Surrogate-model predictions

surrogate HSE predicts that a pair made of Lu substituting for Hf and Sr substituting for Hf in ferroelectric orthorhombic hafnium(IV) oxide has a binding energy (positive if they attract) (Lu_Hf(-1) + Sr_Hf(-2) → Lu_Hf–Sr_Hf(-3)) of -0.3 eV.